Output of a DFT surrogate (not first-principles results):

[ML-r²SCAN+rVV10] single-layer TiS₃ supported on Pb(111): unrelaxed work of separation W_sep = 0.50 J/m²
[ML-r²SCAN] amorphous Zr–B–H (46 at.% Zr, 33 at.% B and 21 at.% H, 1.558 g/cm3) (remark: a learned potential made the glass): static dielectric constant = 14.6